formula  symmetry  system  functional  remark  result
CdBe2Te3  Cmc21  -  ML-HSE06 with spin-orbit coupling  -  estimated band gap 2.58 eV
Na3NbSe4  #31  -  ML-r2SCAN+rVV10  -  estimated band gap 2.20 eV
Ge44H26  #148  -  ML-r2SCAN+rVV10  -  estimated band gap 0.94 eV
Ni2SnZr3  P-4m2  -  ML-r²SCAN  -  estimated band gap 0.00 eV
Ag2CdSnOS3  #8  -  ML-r²SCAN  -  electronic permittivity by r2SCAN 6.70
CuZnInF7  #14  tin incorporated on the indium sublattice (SnIn), growth conditions most conducive to defect formation  ML-r2SCAN with HSE06 band edges  further charges may be stable  formation energy with Fermi level in mid gap -0.27 eV
a-Si20Se50S30  -  -  ML-r2SCAN with HSE06's shift  a learned potential made the glass; this method failed a lab check  estimated Tauc gap 1.98 eV
Co(0001) on CaMoO4(001) (scheelite structure)  -  -  ML-r2SCAN+rVV10 with HSE06 band edges  -  electron barrier 0.72 eV
tetragonal TiAl3 (001) on a rhombohedral NdAlO3 (0001) substrate, fit 4  -  -  ML-r2SCAN+rVV10 with HSE06 band edges  this method failed a lab check; 4f levels left out  electron barrier 1.22 eV
Fe15Pt40Bi  #1  -  ML-r²SCAN  -  shear modulus 65 GPa
amorphous 87ZnO–6HfO2–7SnO2 (mol%)  -  -  ML-r2SCAN+rVV10  a learned potential made the glass  Young's modulus 99 GPa
a-Ge36Te50S14  -  -  ML-r2SCAN+rVV10  a learned potential made the glass  Young's modulus 22.9 GPa